Machine-learning estimates for known or invented materials (not simulated directly):

[ML-r2SCAN+rVV10 with HSE06 band edges] film of CoAl(110) on scheelite-structured CaMoO4(001): electron barrier = 0.63 eV
[ML-r2SCAN+rVV10 with HSE06 band edges] film of W(110) on zircon-structured YPO4(100): electron barrier = 3.44 eV
[ML-r2SCAN+rVV10 with HSE06 band edges] film of Co(0001) on wurtzite-structured ZnO(10−10): electron barrier = 0.14 eV
[ML-r2SCAN+rVV10 with HSE06 band edges] film of Fe(110) on ZrO2(100) (polar orthorhombic hafnia type): electron barrier = 1.44 eV
[ML-r2SCAN+rVV10 with HSE06 band edges] film of Pt(111) on fluorite-structured CeO2(111): electron barrier = 0.97 eV
[ML-r2SCAN+rVV10 with HSE06 band edges] film of Sb(0001) on scheelite-structured LiYF4(112): electron barrier = 4.32 eV
[ML-r2SCAN+rVV10 with HSE06 band edges] film of Ag(111) on monazite-structured LaPO4(010): electron barrier = 3.60 eV
[ML-r2SCAN+rVV10 with HSE06 band edges] CuPd(110) on Nb2O5(111) (B-type pentoxide structure): electron barrier = 0.74 eV
[ML-r2SCAN+rVV10 with HSE06 band edges] film of Cr(110) on A-type sesquioxide-structured La2O3(0001): electron barrier = 1.09 eV
[ML-r2SCAN+rVV10 with HSE06 band edges] film of Al3Sc(111) on zircon-structured HfSiO4(100): electron barrier = 2.20 eV
[ML-r2SCAN+rVV10 with HSE06 band edges] Ca(111) on Al2SiO5(101) (andalusite structure): electron barrier = 1.72 eV
[ML-r2SCAN+rVV10 with HSE06 band edges] film of NiAl(110) on Sr-ended orthorhombic perovskite-structured SrHfO3(010): electron barrier = 2.05 eV